Surrogate-model predictions

HfO2 in Pca21, Sr on Hf's site next to interstitial Na | estimated HSE (remark: shallow levels aren't counted) | ε(−/3−) − E_v: 5.79 eV
4H-SiC in P63mc, Cl on C's site next to I on Si's site | estimated HSE (remark: shallow levels aren't counted) | ε(0/−) − E_v: 2.98 eV